Machine-learning estimates (not first-principles results).

When RbK2TlCl4 (space group P2/m) is calculated with ML-r2SCAN and r2SCAN+rVV10, the electronic part of the relative permittivity (εel) is 2.65.
We ran ML-r2SCAN with HSE06 band edges on a F-site vacancy (VF) in tetragonal BaSr2GaO4F (space group I4/mcm) (at the chemical potential limit most favorable to the defect) (remark: further charges may be stable) and found that its ΔHf (EF = E_VBM + Eg/2) is 0.23 eV.